# Neural-network predictions for possibly hypothetical materials

Formula  Symmetry  System  Functional  E<sub>surf</sub> [J m⁻²]
C12H10Br2N2  P21/c  (010) surface  ML-r2SCAN+rVV10  0.12